crystal & symmetry & theory & m$_{e}$* [m₀] \\
\hline
NiCl$_{2}$·2H$_{2}$O & C2/m & ML-r2SCAN+U+rVV10 & 8 \\
C$_{10}$F$_{6}$AgNO$_{2}$ & P-1 & ML-r2SCAN+rVV10 & 4 \\